Machine-learning estimates, not calculations

* monoclinic HfO₂, Sr–As defect pair (Sr_Hf–As_O): ML-HSE06 binding energy ((As_O-Sr_Hf)••• formed from As_O••••• + Sr_Hf′′, energy cost of separating the pair) 3.34 eV
* h-BN [P6₃/mmc], Re–C defect pair (Re_B–C_B): ML-predicted HSE06 binding energy ((C_B-Re_B)× formed from C_B× + Re_B×, energy cost of separating the pair) 1 eV
* wurtzite BeO [P6₃mc], N–N defect pair (Nᵢ–N_O): ML-HSE06 binding energy ((N_O-Nᵢ)′′ formed from N_O′ + Nᵢ′, energy cost of separating the pair) -0.29 eV
* AlAs, Zr–Li defect pair (Zr_Al–Li_Al): estimated HSE06 binding energy ((Li_Al-Zr_Al)′ formed from Li_Al′′ + Zr_Al•, energy cost of separating the pair) 0.84 eV
* ZrSiO4 [I41/amd], Mn on Zr's site next to Se on O's site: ML-HSE06 binding energy ((Mn_Zr-Se_O)•• formed from Mn_Zr× + Se_O••, energy cost of separating the pair) 1.02 eV
* 4H-SiC, O–Al defect pair (Oᵢ–Al_C): ML-predicted HSE06 binding energy (neutral pair from neutral constituents, energy cost of separating the pair) 1.35 eV
* cassiterite (SnO₂), C–Ag defect pair (C_Sn–Ag_Sn): estimated HSE06 binding energy ((Ag_Sn-C_Sn)• formed from Ag_Sn× + C_Sn•, energy cost of separating the pair) 1.48 eV
* GaAs, C–S defect pair (Cᵢ–S_As): ML-estimated HSE06 binding energy (neutral pair from neutral constituents, energy cost of separating the pair) 1.13 eV
* beta-Ga₂O₃ [C2/m], O–Te defect pair (Oᵢ–Te_O): ML-predicted HSE06 binding energy (Fermi level in the middle of the gap, energy cost of separating the pair) 0.62 eV
* anatase TiO₂ [I4₁/amd], defect pair of an interstitial vanadium atom and Mo on the Ti site: surrogate HSE06 binding energy ((Mo_Ti-vanadiumᵢ)• formed from Mo_Ti× + vanadiumᵢ•, energy cost of separating the pair) 0.36 eV
* cubic Sc₂O₃, defect pair of an interstitial vanadium atom and S on the O site: surrogate HSE06 binding energy ((S_O-vanadiumᵢ)× formed from S_O× + vanadiumᵢ×, energy cost of separating the pair) 0.44 eV
* Si, Li–S defect pair (Liᵢ–S_Si): ML-predicted HSE06 binding energy ((S_Si-Liᵢ)• formed from S_Si× + Liᵢ•, energy cost of separating the pair) 0.69 eV
* monoclinic ZrO₂ [P2₁/c], Sc–Ga defect pair (Sc_Zr–Ga_O): estimated HSE06 binding energy ((Ga_O-Sc_Zr)•• formed from Ga_O••• + Sc_Zr′, energy cost of separating the pair) 1.29 eV
* hexagonal La2O3 [P-3m1], Na on La's site next to Y on La's site: surrogate HSE06 binding energy ((Na_La-Y_La)′′ formed from Na_La′′ + Y_La×, energy cost of separating the pair) 0.1 eV
* ZnGaInO₄ [P2/m], N–Ge defect pair (N_O–Ge_Zn), ordered alloy phase: ML-HSE06 binding energy ((Ge_Zn-N_O)•• formed from Ge_Zn•• + N_O×, energy cost of separating the pair) -0.02 eV
* hafnon (HfSiO₄), K–C defect pair (Kᵢ–C_Si): ML-HSE06 binding energy (neutral pair from neutral constituents, energy cost of separating the pair) 2.18 eV
* ZnO, F–Li defect pair (Fᵢ–Li_Zn): ML-predicted HSE06 binding energy ((Li_Zn-Fᵢ)′ formed from Li_Zn′ + Fᵢ×, energy cost of separating the pair) 0.68 eV
* MgO, Cl–F defect pair (Clᵢ–F_O): estimated HSE06 binding energy ((F_O-Clᵢ)× formed from F_O• + Clᵢ′, energy cost of separating the pair) 1.45 eV
* ZrHfO₄ [Pc], vacancy–Al defect pair (V_O–Al_Zr), ordered alloy phase: surrogate HSE06 binding energy (neutral pair from neutral constituents, energy cost of separating the pair) 3.53 eV
* corundum (Al₂O₃), Zn–Sc defect pair (Zn_Al–Sc_Al): ML-predicted HSE06 binding energy ((Sc_Al-Zn_Al)′ formed from Sc_Al× + Zn_Al′, energy cost of separating the pair) 0.11 eV
* molybdenite (MoS₂) [P6₃/mmc], Fe–Cu defect pair (Feᵢ–Cuᵢ): ML-estimated HSE06 binding energy (neutral pair from neutral constituents, energy cost of separating the pair) 0.67 eV
* GaN, Y–Ge defect pair (Y_Ga–Ge_Ga): ML-HSE06 binding energy (neutral pair from neutral constituents, energy cost of separating the pair) 0.06 eV
* AlN, Si–As defect pair (Si_Al–As_N): ML-predicted HSE06 binding energy ((As_N-Si_Al)′ formed from As_N× + Si_Al′, energy cost of separating the pair) 1.28 eV
* alpha-quartz SiO₂, Cr–B defect pair (Crᵢ–B_Si): ML-HSE06 binding energy ((B_Si-Crᵢ)× formed from B_Si′ + Crᵢ•, energy cost of separating the pair) 1.86 eV